Machine-learning estimates, not calculations

Within ML-estimated HSE06, substitutional Mn on the Hf site and Si on the Hf sublattice side by side in HfO2 in Pca21 (remark: shallow levels aren't counted) is found to have a +3/+2 level relative to the VBM of 0.72 eV.

Within ML-predicted HSE06, the 1NN complex of Ag on the In sublattice with a single P atom replacing O in InGaZnO4 in P2/m (an ordered alloy) (remark: shallow levels aren't counted) is found to have an energy of the -1/-2 transition above the valence band top of 2.7 eV.